Estimates, from a fitted model

# ML-estimated elastic stiffness constant C12 [GPa]; ML-estimated volume per atom [Å³]; ML-estimated highest zone-centre phonon frequency [cm^-1]; ML-estimated incompressibility [GPa]; ML-estimated Debye temperature θ_D [K]
LuNi2B2N 160, 10.32, 1001, 207, 390
CsSc3F10 (space group P6_3mc) 30.4, 15.19, 588, 53, 376